Approximate values from a learned model for materials that may not exist

Compound	Method	Remark	Result
CdO/In0.25Al0.75N on GaN(0001)	ML-HSE06 with spin–orbit coupling	this method failed a lab check	valence band offset ΔEv (positive if lower in In0.25Al0.75N) 0.59 eV
interface of ZnSe with SiGe (18.75% Ge) on a (001) Hg0.0625Cd0.9375S substrate	ML-HSE06 with spin–orbit coupling	this method failed a lab check	valence band offset ΔEv (positive if lower in Si0.8125Ge0.1875) -0.92 eV
interface of InAlAs (18.75% In) with Al0.25Ga0.75As0.375P0.625 on a (110) GaAs substrate	ML-HSE06 with spin–orbit coupling	this method failed a lab check	valence band offset ΔEv (positive if lower in Al0.25Ga0.75As0.375P0.625) -0.01 eV
interface of SiSn (9.375% Sn) with SiGe (15.625% Ge) on a (110) Si0.53125Ge0.46875 substrate	ML-HSE06 with spin–orbit coupling	this method failed a lab check	valence band offset ΔEv (positive if lower in Si0.84375Ge0.15625) 0.10 eV
interface of InGaSb (25% In) with InAlAs (43.75% In) on a (001) GaSb substrate	ML-HSE06 with spin–orbit coupling	this method failed a lab check	valence band offset ΔEv (positive if lower in In0.4375Al0.5625As) 0.79 eV
In0.25Al0.75As0.875Sb0.125/Zn0.3125Cd0.6875Se0.875Te0.125 on InP(110)	ML-HSE06 with spin–orbit coupling	this method failed a lab check	valence band offset ΔEv (positive if lower in Zn0.3125Cd0.6875Se0.875Te0.125) 0.49 eV
interface of AlAsP (12.5% P) with In0.5Al0.5As0.0625P0.9375 on a (001) GaAs substrate	ML-HSE06 with spin–orbit coupling	this method failed a lab check	valence band offset ΔEv (positive if lower in In0.5Al0.5As0.0625P0.9375) 0.12 eV
GaSb/In0.25Ga0.75As0.625Sb0.375 on InP(001)	ML-HSE06 with spin–orbit coupling	this method failed a lab check	valence band offset ΔEv (positive if lower in In0.25Ga0.75As0.625Sb0.375) 0.46 eV
interface of Mg0.125Cd0.125Zn0.75O with AlGaN (31.25% Al) on a (10−10) GaN substrate	ML-HSE06 with spin–orbit coupling	this method failed a lab check	valence band offset ΔEv (positive if lower in Al0.3125Ga0.6875N) 0.20 eV
interface of Al0.8125Ga0.1875As0.4375P0.5625 with SiSn (12.5% Sn) on a (001) GaAs0.25P0.75 substrate	ML-HSE06 with spin–orbit coupling	this method failed a lab check	valence band offset ΔEv (positive if lower in Si0.875Sn0.125) -0.87 eV
interface of Al0.9375Ga0.0625As0.5P0.5 with In0.125Al0.1875Ga0.6875As on a (001) GaP substrate	ML-HSE06 with spin–orbit coupling	this method failed a lab check	valence band offset ΔEv (positive if lower in In0.125Al0.1875Ga0.6875As) -0.83 eV
interface of SiGe (96.875% Ge) with SiGe (65.625% Ge) on a (110) Si0.25Ge0.75 substrate	ML-HSE06 with spin–orbit coupling	this method failed a lab check	valence band offset ΔEv (positive if lower in Si0.34375Ge0.65625) 0.30 eV
interface of Al0.3125Ga0.6875P0.6875Sb0.3125 with GaAsP (18.75% P) on a (001) ZnSe0.8125Te0.1875 substrate	ML-HSE06 with spin–orbit coupling	this method failed a lab check	valence band offset ΔEv (positive if lower in GaAs0.8125P0.1875) 0.05 eV
interface of AlGaSb (87.5% Al) with CdSeTe (75% Te) on a (001) CdTe substrate	ML-HSE06 with spin–orbit coupling	this method failed a lab check	valence band offset ΔEv (positive if lower in CdSe0.25Te0.75) 0.59 eV
Al0.875Ga0.125N/In0.0625Al0.6875Ga0.25N on In0.1875Al0.8125N(0001)	ML-HSE06 with spin–orbit coupling	this method failed a lab check	valence band offset ΔEv (positive if lower in In0.0625Al0.6875Ga0.25N) -0.09 eV
interface of HgCdSe (31.25% Hg) with In0.1875Al0.8125As0.5625Sb0.4375 on a (001) InP substrate	ML-HSE06 with spin–orbit coupling	this method failed a lab check	valence band offset ΔEv (positive if lower in In0.1875Al0.8125As0.5625Sb0.4375) -0.59 eV
interface of GaAsSb (68.75% Sb) with GaAs on a (001) AlAs substrate	ML-HSE06 with spin–orbit coupling	this method failed a lab check	valence band offset ΔEv (positive if lower in GaAs) 0.84 eV
interface of In0.75Ga0.25As0.6875P0.3125 with AlGaAs (56.25% Al) on a (001) Al0.75Ga0.25As substrate	ML-HSE06 with spin–orbit coupling	this method failed a lab check	valence band offset ΔEv (positive if lower in Al0.5625Ga0.4375As) 0.40 eV
interface of In0.1875Ga0.8125As0.75P0.25 with InAlAs (31.25% In) on a (001) GaAs substrate	ML-HSE06 with spin–orbit coupling	this method failed a lab check	valence band offset ΔEv (positive if lower in In0.3125Al0.6875As) 0.18 eV
interface of InAlAs (50% In) with Al0.375Ga0.625As0.5Sb0.5 on a (001) InP substrate	ML-HSE06 with spin–orbit coupling	this method failed a lab check	valence band offset ΔEv (positive if lower in Al0.375Ga0.625As0.5Sb0.5) -0.52 eV
GaP0.8125Sb0.1875/Hg0.125Mg0.875Se on GaAs(110)	ML-HSE06 with spin–orbit coupling	this method failed a lab check	valence band offset ΔEv (positive if lower in Hg0.125Mg0.875Se) 1.31 eV
interface of In0.125Al0.875As0.25P0.75 with Al0.8125Ga0.1875As0.75P0.25 on a (001) InAs substrate	ML-HSE06 with spin–orbit coupling	this method failed a lab check	valence band offset ΔEv (positive if lower in Al0.8125Ga0.1875As0.75P0.25) -0.15 eV
In0.5Al0.5P/Al0.875Ga0.125As on Si0.59375Ge0.40625(001)	ML-HSE06 with spin–orbit coupling	this method failed a lab check	valence band offset ΔEv (positive if lower in Al0.875Ga0.125As) -0.29 eV
interface of GaAsSb (81.25% Sb) with Al0.6875Ga0.3125As0.3125Sb0.6875 on a (001) InP substrate	ML-HSE06 with spin–orbit coupling	this method failed a lab check	valence band offset ΔEv (positive if lower in Al0.6875Ga0.3125As0.3125Sb0.6875) 0.41 eV
interface of MgSeTe (75% Te) with AlAsSb (68.75% Sb) on a (110) CdTe substrate	ML-HSE06 with spin–orbit coupling	this method failed a lab check	valence band offset ΔEv (positive if lower in AlAs0.3125Sb0.6875) -1.32 eV
interface of InAs with In0.5Al0.5As0.5625Sb0.4375 on a (001) InP substrate	ML-HSE06 with spin–orbit coupling	this method failed a lab check	valence band offset ΔEv (positive if lower in In0.5Al0.5As0.5625Sb0.4375) -0.16 eV
interface of InGaP (50% In) with In0.3125Ga0.6875P0.875Sb0.125 on a (001) GaAs substrate	ML-HSE06 with spin–orbit coupling	this method failed a lab check	valence band offset ΔEv (positive if lower in In0.3125Ga0.6875P0.875Sb0.125) -0.35 eV
GaN/Mg0.3125Zn0.6875O on GaN(10−10)	ML-HSE06 with spin–orbit coupling	this method failed a lab check	valence band offset ΔEv (positive if lower in Mg0.3125Zn0.6875O) 0.24 eV
interface of In0.8125Ga0.1875As0.8125P0.1875 with In0.875Ga0.125As0.875P0.125 on a (001) In0.375Al0.625As substrate	ML-HSE06 with spin–orbit coupling	this method failed a lab check	valence band offset ΔEv (positive if lower in In0.875Ga0.125As0.875P0.125) -0.05 eV
AlSb/Hg0.0625Zn0.9375Te on In0.25Ga0.75Sb(001)	ML-HSE06 with spin–orbit coupling	this method failed a lab check	valence band offset ΔEv (positive if lower in Hg0.0625Zn0.9375Te) 0.23 eV
interface of In0.625Ga0.375As0.6875P0.3125 with InAlAs (25% In) on a (001) GaAs substrate	ML-HSE06 with spin–orbit coupling	this method failed a lab check	valence band offset ΔEv (positive if lower in In0.25Al0.75As) 0.35 eV
interface of InAs with AlAsSb (56.25% Sb) on a (001) In0.1875Al0.8125P substrate	ML-HSE06 with spin–orbit coupling	this method failed a lab check	valence band offset ΔEv (positive if lower in AlAs0.4375Sb0.5625) 0.05 eV